According to ML-DFT (PBEsol), NbZnGe2B4Mo2Rh2 (space group R-3m) has a net magnetization of 0.00 Bohr magnetons per atom.
According to ML-rev-vdW-DF2, In5S7 (space group C2/m) has a net magnetization of 0.00 Bohr magnetons per atom.